crystal & space group & method & remark & result \\
\hline
Ba2PdSb3 & Fmmm & ML-r2SCAN+rVV10 & - & Drude plasma energy ħΩ_p 2.4 eV \\
Ca$_3$Mg$_7$In$_2$ & P2/m & ML-DFT-r2SCAN & - & Drude plasma energy ħΩ_p 4.2 eV \\
Cu$_2$Ge$_2$Tb & I4/mmm & ML-r2SCAN, quasi-harmonic to first order & - & mean linear thermal expansion coefficient at room temperature from r2SCAN 14 ppm/K \\
BaRuAl$_4$ & Pmma & ML-DFT-r2SCAN & - & bulk modulus K 54 GPa \\
Mg$_2$Fe$_3$GaO$_8$ & R$\bar{3}$m & ML-r2SCAN+U & - & estimated bandgap energy 2.2 eV \\
Hf$_4$ZrTi$_3$ & Pmm2 & ML-DFT-r2SCAN & - & modulus of rigidity 48 GPa \\
monolayer MoSi2N4 on Td-MoTe2 & - & ML-r2SCAN+rVV10 with HSE06 band edges & this method failed a lab check & E$_c$ − E$_F$ at the interface 1.0 eV \\
tetragonal CuInSe$_2$(110)/cubic BaSnO$_3$(110) heterostructure & - & ML-r2SCAN+rVV10 with HSE06 band edges & - & hole barrier from CuInSe$_2$ into BaSnO$_3$ 2.5 eV \\
CdTiSnSe$_4$Cl$_2$ & P3m1 & ML-r2SCAN+rVV10 & - & heat of formation -1.0 eV/atom \\
CaTiV$_2$O$_8$ & C2/m & ML-DFT-r2SCAN & - & m$_h$* 2.4 m_e \\
Dy$_3$Cu$_4$Si$_4$ & Immm & ML-DFT-r2SCAN & - & modulus of rigidity 84 GPa \\
InAs(100)/TiGa$_3$ interface & - & ML-DFT-r2SCAN & - & interfacial energy 0.9 J m-2 \\
Al0.75Ga0.25Sb/In0.4375Al0.5625As on InP(110) & - & ML-HSE06 + SOC & this method failed a lab check & hole barrier from Al$_{0.75}$Ga$_{0.25}$Sb into In$_{0.4375}$Al$_{0.5625}$As 0.9 eV \\
Ba$_3$Bi$_2$(PO$_4$)$_4$ & C2/c & ML-HSEsol & - & high-frequency dielectric constant 3.1 \\
MgCa$_2$MnO$_4$ & I$\bar{4}$2m & ML-r2SCAN+U & - & bulk modulus K 112 GPa \\
Tl$_2$PtBr$_4$I$_2$ & C2/m & ML-r2SCAN+rVV10 & - & m$_e$* 0.5 m_e \\